# A fitted model's guesses for possibly hypothetical materials

- Ba3H2Si2O6 (Pc, #7): ML-r²SCAN+rVV10 hole mass 6.2 m_e
- Th2TlAg3Br12 (Cmc21, #36): ML-r²SCAN+rVV10 hole mass 3.15 m_e
- Rb2H2Br3F (Fmm2, #42): ML-r2SCAN hole mass 2.57 m_e
- NaGeCl3 (P21/c, #14): ML-r²SCAN+rVV10 hole mass 2.39 m_e
- K6Mn2IrF20 (P-4, #81): ML-r²SCAN+U hole mass 29.5 m_e
- Tl2MgPdCl6 (C2/m): ML-r²SCAN+rVV10 hole mass 1.68 m_e
- Tl2SrS2 (R-3m, #166): ML-r2SCAN hole mass 0.44 m_e
- YScTe2Se2 (P-1): ML-r2SCAN hole mass 0.48 m_e